monoclinic Mg6YAl5 [P2/m] / ML-r²SCAN / elastic constant C33 104 GPa
tetragonal Fe3ScO2 [I4/mmm] / ML-r²SCAN / elastic constant C33 227 GPa